- interface of AlAsP (P content 18.75%) with In₀.₁₈₇₅Al₀.₈₁₂₅As₀.₁₈₇₅P₀.₈₁₂₅ on a (001) GaAs substrate: ML-HSE06 with spin–orbit coupling (remark: this method failed a lab check) hole barrier from the first layer into the second 0.14 eV
- GaAs0.6875Sb0.3125/In0.8125Ga0.1875As on InP(001): ML-HSE06 with spin–orbit coupling (remark: this method failed a lab check) hole barrier from the first layer into the second 0.24 eV
- interface of GaAsP (P content 62.5%) with ZnS on a (001) GaAs substrate: ML-HSE06 with spin–orbit coupling (remark: this method failed a lab check) hole barrier from the first layer into the second 1.16 eV
- interface of MgS with HgMgS (Hg content 6.25%) on a (001) InP substrate: ML-HSE06 with spin–orbit coupling (remark: this method failed a lab check) hole barrier from the first layer into the second -0.26 eV